# Surrogate-model predictions for materials that may not exist

With ML-r²SCAN+rVV10, we obtain for Sr₂Ra₃Br₄Cl₆ (P2₁, no. 4) a formation energy from the elements of -2.76 eV/atom. Calculations on NaSi2B5Se8S4 (P-1) with ML-r²SCAN yield an average lattice thermal conductivity κ_L at room temperature without isotope scattering (Boltzmann transport equation, r2SCAN) of 0.97 W/(m K). With ML-r²SCAN, we obtain for Mg₃Na₂SiTe₆(110) (P1, no. 1) a surface energy of 0.26 J/m². Calculations on CuZn(110)/MoSi₂(110) with ML-r²SCAN+rVV10 (remark: this method failed a lab check) yield a W_sep of 2.97 J/m². Calculations on Zn10CoNiSe2O8 (I-42d) with ML-r²SCAN yield a predicted VBM–CBM gap of 0.08 eV. Calculations on Ba₃Rb₄As₄ (Immm, no. 71) with ML-r²SCAN yield a low-frequency dielectric constant of 16.0. Calculations on ReCo₈V₂Th₃₁ (Pmmn, no. 59) with ML-r²SCAN yield a compression modulus of 63 GPa. With ML-r²SCAN+rVV10, we obtain for MgBeH4 (I41/amd) a shear elastic modulus of 38.7 GPa.